formula & space group & theory & estimated band gap [eV] \\
\hline
triclinic C$_{12}$H$_{17}$MnN$_{3}$ & No. 2 & ML-r2SCAN+rVV10 & 2.13 \\
trigonal CaLaAu$_{2}$Zn$_{2}$ & No. 164 & ML-r²SCAN & 0.00 \\